Estimated by a model fitted to DFT

* polar orthorhombic HfO2, Hf on O's site next to O on Hf's site: ML-HSE06 (remark: shallow levels aren't counted) transition level above valence band (+2/0) 3.29 eV
* zinc-blende GaAs, F_i-H_i complex: ML-predicted HSE06 neutral-state association energy 2.2 eV
* wurtzite GaN, Te_N-H_i complex: ML-predicted HSE06 pair binding energy (Te_N(+1) + H_i(-1) → Te_N–H_i(0)) 1.02 eV
* beta-Si3N4, H_i interstitial paired with interstitial Si: ML-estimated HSE06 (remark: shallow levels aren't counted) transition level above valence band (0/-1) 4.17 eV
* SiC (F-43m), N migration by the interstitial mechanism, 3C, charge +3: ML-r2SCAN rate-limiting migration barrier 2.28 eV
* cubic In2O3, Cr_i-Na_i complex: ML-estimated HSE06 (remark: shallow levels aren't counted) thermodynamic charge transition level (+2/+1) from the valence band 2.12 eV
* silicon, Ge atom occupying a Si site paired with a Cl_i interstitial: ML-estimated HSE06 binding energy for E_F pinned at the valence band's top -0.05 eV
* α-Al2O3, Fe on Al's site next to Ge on Al's site: ML-estimated HSE06 binding energy with the Fermi level at the conduction band's bottom -0.88 eV
* monoclinic ZrO2, N in place of one O atom next to Sn in place of one Zr atom: ML-predicted HSE06 (remark: shallow levels aren't counted) thermodynamic +2/-1 level above the valence band 1.87 eV
* AlN (P63mc), mobile interstitial Sb carrying total charge +3, wurtzite: ML-predicted r2SCAN energy barrier for diffusion (excluding formation) 1.94 eV
* HfZrO4 (Pc), B substituting for Zr directly beside a single La atom replacing Zr, an ordered alloy: ML-HSE06 neutral complex dissociation energy 1.57 eV
* α-quartz SiO2, P on Si's site next to S on O's site: ML-estimated HSE06 fixed-charge binding energy for P_Si(-1) + S_O(0) → P_Si–S_O(-1) 1.2 eV
* zinc-blende GaP, nearest-neighbor pair of a Ni_i interstitial and substitutional Te on the P sublattice: ML-HSE06 binding energy, neutral complex from neutral partners 0.06 eV
* wurtzite ZnO, Ti_i, q = +4: ML-predicted r2SCAN energy barrier for diffusion (excluding formation) 1.42 eV
* Y2O3 (Ia-3), -3 state of vacancy-mediated Ti_Y (V_Y partner), bixbyite: estimated HSE06 migration barrier 2.67 eV
* BN (F-43m), Be replacing a B atom next to Lu at a B site: surrogate HSE06 binding energy (positive if they attract) (Be_B(-1) + Lu_B(+2) → Be_B–Lu_B(+1)) 1.59 eV
* SiGe, ordered as zinc blende (the real alloy is random), nearest-neighbor pair of substitutional S on the Ge sublattice and F at a Si site: estimated HSE06 (remark: shallow levels aren't counted) thermodynamic +2/+1 level above the valence band 0.08 eV